Note: every value here is a machine-learned estimate of the named method's result; none was calculated or measured. Some random noise has been added.

Question: For ZrSiO4(100) (zircon structure) coated with Co(0001), with 6.3 atoms/nm² of O at the boundary (remark: not checked against measurements), what is the separation energy per unit area (after relaxation, impurity kept on the side that minimizes the energy) in ML-r2SCAN? Answer: 0.33 J/m2.
For the Ir(111)/Al-ended 312 MAX-type Ti3AlC2(0001) interface after the addition of O at an areal density of 5.3 nm^-2 (remark: this method has passed no lab check, and failed one on pairs that react), the separation energy per unit area (after relaxation, impurity kept on the side that minimizes the energy) at the ML-r2SCAN+rVV10 level of theory is about 4.1 J/m2.
ML-r2SCAN+rVV10 | the Na(110)/SrF2(111) (fluorite structure) interface with 0.83 ML of Mn (remark: this method failed a lab check: a work of adhesion's change between two substrates) | relaxed work of separation (cost per unit area of detaching the film, with the impurity on the more favourable face) | 0.3 J/m²
Within ML-r2SCAN+rVV10, the relaxed film-substrate work of separation for an overlayer of Sb(0001) on Mo-ended Mo3Si(001) (A15 structure) with N at 10.5 atoms per nm² at the buried interface (remark: this method has passed no lab check, and failed one on pairs that react) comes to 0.2 J/m².
At the ML-r2SCAN+rVV10 level, the relaxed work of separation for Nb(110) in contact with B-ended Ta2B(001) (CuAl2 structure) across an interface containing 10.5 B atoms per square nanometre (remark: this method has passed no lab check, and failed one on pairs that react) is about 5.13 J/m2.
For Ga(010) bonded to TiSi(001) (FeB structure) with F at 2.5 atoms per nm² in between (remark: this method has passed no lab check, and failed one on pairs that react), we find the ML-r2SCAN+rVV10 relaxed work of adhesion to be about 1.4 J/m².
The ML-r2SCAN+rVV10 data give the interfacial work of separation for Ga(010)/TiO2(110) (rutile structure) with an amount of F equivalent to 1/3 ML between film and substrate (remark: this method failed a lab check: a work of adhesion's change between two substrates) as 1.3 J/m².
Note on Ir(001) on rhombohedral perovskite-type LaAlO3(11-20) with Cl at an areal density of 12.4 nm^-2 trapped beneath the film (remark: this method failed a lab check: a work of adhesion's change between two substrates): work of separation after relaxation with ML-r2SCAN+rVV10 is 1.4 J/m².
At the ML-r2SCAN level, the relaxed work of adhesion for the interface between Cu(001) and aluminium diboride-type ScB2(10-11) containing 4.8 atoms of Mg per square nanometre (remark: not checked against measurements) is 2.8 J/m2.
What does ML-r2SCAN+rVV10 give for the separation energy per unit area (after relaxation, impurity kept on the side that minimizes the energy) of the Be(0001)/rutile-type MgF2(101) boundary decorated with an amount of H equivalent to 0.21 ML (remark: this method failed a lab check: a work of adhesion's change between two substrates)? about 0.57 J/m².
Property: work of separation after relaxation; system: a film of Au(111) on VSi2(0001) (C40 structure) with 11.3 atoms of F per square nanometre at the interface (remark: this method has passed no lab check, and failed one on pairs that react); ML-r2SCAN+rVV10 value: about 0.51 J/m².
Estimated impurity-modified work of separation for ilmenite-type MgTiO3(10-14) covered first with a sheet density of 2.7e14 H atoms per cm² and then with TiN(001) (remark: not checked against measurements) (ML-r2SCAN): 1.1 J/m².
According to ML-r2SCAN, the relaxed work of separation (cost per unit area of detaching the film, with the impurity on the more favourable face) for the Ru(0001)-on-TiO2(110) (rutile structure) interface carrying C at 0.83 monolayer coverage (remark: not checked against measurements) equals 1.2 J/m².
With ML-r2SCAN+rVV10, the film-substrate work of separation (including relaxation, with the impurity remaining on the surface where it is more stable) for Pd(001) on delafossite-type PtCoO2(01-12) with Cl at 0.44 monolayer coverage between them (remark: this method has passed no lab check, and failed one on pairs that react) is 1.0 J/m².
The ML-r2SCAN relaxed separation work (lower of the values for leaving the impurity on the film or on the substrate) for a film of Al(001) on Al-ended AlB2(0001) (aluminium diboride structure) with 3/4 ML of Mn at the interface (remark: not checked against measurements) is about 3.2 J/m².
With ML-r2SCAN, the relaxed work of separation for the Au(111)/rock salt-type NbN(001) interface after the addition of 0.88 ML of S (remark: not checked against measurements) is 0.1 J/m².
